{"compound": "Pb(001) on Ta3N5(110) (pseudobrookite structure)", "method": "ML-r²SCAN+rVV10", "remark": "this method failed a lab check", "contact angle [degrees]": 65}